Calculated results with some random noise added

{"compound": "α-quartz GeO2", "space_group": "P3121", "system": "V_Ge-H_i complex", "method": "approximate HSE06", "remark": "v_Ge–H_i(-3) may not be converged; v_Ge–H_i can rearrange into a lower defect; v_Ge(-4) may not be converged; v_Ge can rearrange into a lower defect", "energy released by the reaction v_Ge(-4) + H_i(+1) → v_Ge–H_i(-3) [eV]": 4.2}
{"compound": "4H-CSi", "system": "defect pair of a Si-site vacancy and vanadium substituting for Si", "method": "approximate HSE", "remark": "vanadium_Si–v_Si(-4) may not be converged; vanadium_Si–v_Si can rearrange into a lower defect; v_Si(-4) may not be converged; v_Si can rearrange into a lower defect", "complex binding energy for Fermi level at the conduction band minimum (energy cost of separating the pair) [eV]": 0.13}
{"compound": "α-quartz SiO2", "space_group": "P3221", "system": "complex of Zr occupying one Si site and C occupying one O site at nearest-neighbour separation", "method": "approximate HSE06", "energy gain upon C_O(0) + Zr_Si(0) → C_O–Zr_Si(0) [eV]": -0.09}
{"compound": "wurtzite AlN", "system": "nearest-neighbour configuration of substitutional B on the Al site and the O_N substitutional defect", "method": "approximate HSE06", "equilibrium binding energy at the conduction band's bottom [eV]": 1.07}
{"compound": "monoclinic HfO2", "system": "magnesium replacing a hafnium atom next to tantalum at a hafnium site", "method": "approximate HSE06", "association energy for Mg_Hf(-2) + Ta_Hf(0) → Mg_Hf–Ta_Hf(-2) [eV]": 0.06}
{"compound": "wurtzite GaN", "space_group": "P63mc", "system": "substitutional F on the N site immediately neighbouring the Sc_Ga substitutional defect", "method": "approximate HSE06", "binding energy in the neutral charge state [eV]": 0.74}
{"compound": "bixbyite Y2O3", "system": "complex of Al substituting for Y and a F atom occupying an O site", "method": "approximate HSE06", "energy released by the reaction Al_Y(0) + F_O(0) → Al_Y–F_O(0) [eV]": 0.59}
{"compound": "monoclinic ZrO2", "system": "Nb in place of one Zr atom next to Si replacing a Zr atom", "method": "approximate HSE06", "fixed-charge binding energy for Nb_Zr(0) + Si_Zr(0) → Nb_Zr–Si_Zr(0) [eV]": 0.44}